Crystal  Method  Remark  Electron barrier [eV]
a-Tm0.7Al0.3O0.91N0.39/WSe2 monolayer stack  ML-r2SCAN with hybrid band edges  a learned potential made the glass; this method failed a lab check; 4f levels left out  2.16
a-Dy0.9Ga0.1O1.5/WSe2 monolayer stack  ML-r2SCAN with hybrid band edges  a learned potential made the glass; this method failed a lab check; 4f levels left out  2.42
amorphous ScNbO4 on 4H-SiC  ML-r2SCAN with hybrid band edges  a learned potential made the glass; this method failed a lab check  -0.11
a-Al0.7Ca0.3O1.35/3C-SiC stack  ML-r2SCAN with hybrid band edges  a learned potential made the glass; this method failed a lab check  2.85